Estimated by a model fitted to DFT

Fm-3m Li2Se(111) on P63mc ZnS(10-10); ML-r²SCAN+rVV10; ideal work of separation 0.45 J m-2